Estimated by a model fitted to DFT

1. 4H-SiC, bromine–vacancy complex (Br_C–V_Si): ML-predicted HSE06 hybrid DFT (remark: shallow levels aren't counted) trap depth Ec − Et (0/-1) 1.13 eV